Machine-learning estimates, not calculations

surrogate r2SCAN+rVV10 run on P63/mmc NbSe2(0001) on Pnma Ca2Si(001) (remark: this method failed a lab check: work of separation) finished: work per unit area to separate the interface into two free surfaces = 1.4 J/m^2
surrogate r2SCAN+rVV10 run on Fm-3m Co2FeAl(110) on Pm-3m SrHg(111) finished: work per unit area to separate the interface into two free surfaces = 2 J/m^2
surrogate r2SCAN+rVV10 run on Tc(0001)/RuGe(100) stack (remark: this method failed a lab check: work of separation) finished: work per unit area to separate the interface into two free surfaces = 3.9 J/m^2
surrogate r2SCAN+rVV10 run on Pt(111)/V₂C(111) (remark: this method has passed no lab check, and failed one on pairs that react) finished: reversible work per unit area to separate the interface into two free surfaces = 4.5 J/m^2